Sn2Mo8Ru (space group P4/mcc) | ML-r2SCAN | predicted band gap 0.00 eV
AlN(0001) covered by YCu₅ | ML-r2SCAN | interface energy 1.47 J/m²
NbTaRh₂Si₂ (space group #122) | ML-HSE06 | predicted band gap 1.07 eV
KLa7Zr6N14 (space group R-3), (3-1-24) surface | ML-r2SCAN | work function 1.60 eV
Sc6AsGe2S3 (space group Cmmm) | ML-r2SCAN | formation energy -1.65 eV per atom
monolayer InSe on Ir(100) | ML-r2SCAN+rVV10 | unrelaxed work of separation 2.04 J/m²
K₃Ta(O₂)₄ (potassium tetraperoxotantalate) (space group #121) | ML-r2SCAN | electronic permittivity by r2SCAN 2.64
HfH₂(101) [I4/mmm]/PbBr₂(100) [Pnma] | ML-r2SCAN+rVV10 (remark: this method failed a lab check) | work of separation 0.75 J/m²